Properties predicted by machine learning for possibly hypothetical materials:

Crystal & Symmetry & System & Theory & Remark & Result \\
\hline
tetragonal barium titanate (100) on cubic indium antimonide (100), lattice match 2 & - & - & ML-r²SCAN+rVV10 with HSE06 band edges & - & VBO (BaTiO3 relative to InSb) -3.15 eV \\
MnP2Cl2 & R-3m & temperature: 300 & ML-r²SCAN+D4 & - & isotope-pure κph at T = 300 K, averaged over directions (BTE, r2SCAN) 8.6 W m-1 K-1 \\
Tb2Zr2O7 & Fd-3m & - & ML-DFT-r2SCAN & - & clamped-ion dielectric permittivity ε(∞) 4.43 \\
SnAlOx glass (Sn:Al = 65:35) & - & - & ML-r²SCAN+rVV10 & a learned potential made the glass & mass density 5.70 g/cm3 \\
PbZr0.5Sn0.5O3/LaGa0.5Sc0.5O3 interface, coherently strained to (001)-oriented PrScO3 & - & - & an ML model of a dielectric-dependent hybrid + spin-orbit coupling & this method failed a lab check & CBO (LaGa0.5Sc0.5O3 relative to PbZr0.5Sn0.5O3) 2.43 eV \\
SrTi2CN2 & P-3m1 & - & ML-DFT-PBEsol & - & bulk modulus B0 203 GPa \\
Ti4NaO2 & P-3m1 & (10-10) surface & ML-DFT-r2SCAN & - & vacuum work function 3.23 eV \\
Bi2CoTcO6 & C2/c & - & ML-r²SCAN+U & - & estimated band gap 1.14 eV \\